Surrogate-model predictions for possibly hypothetical materials (not first-principles results)

Crystal  Space group  Case  Method  Ionization energy [eV]
C15H18Br3ClO3  C2  (001) surface, from the bulk band edges  ML-r²SCAN+rVV10  5.7